Formula, Symmetry, Case, Functional, Remark, Result
amorphous Mg-Si-Ti-O (cation ratio Mg:Si:Ti = 60:30:10), -, -, ML-HSE, a learned potential made the glass, estimated band gap including tail states 4.69 eV
orthorhombic VAu4, "Imma, no. 74", -, ML-r²SCAN, -, plasma energy ħω_p 3.41 eV
Nb2AlC/germanium (111) metal-semiconductor junction, -, -, ML-r²SCAN, -, specific interface energy γi 0.37 J m-2
orthorhombic copper(I) dicyanamide, "Cmcm, no. 63", Mg substituting for Cu (Mg_Cu), ML-HSE, further charges may be stable, acceptor ionization energy (0/-1) 3.41 eV
Ca2SiO4, Fd-3m, "Ca migration by the vacancy mechanism, charge: 2, path: the easiest", ML-HSE06 on a learned potential's paths, -, diffusion barrier 0.80 eV
BaSe3, P-421m, F on Se's site, ML-r²SCAN+rVV10 with HSE06 band edges, further charges may be stable, acceptor ionization energy (0/-1) 0.71 eV
amorphous Si-Ta-O (cation ratio Si:Ta = 54:46), -, -, ML-HSE, a learned potential made the glass, estimated band gap including tail states 5.12 eV
triclinic Ca2AlTiTc2O9F, "P1, no. 1", -, ML-HSE, -, estimated VBM–CBM gap 2.67 eV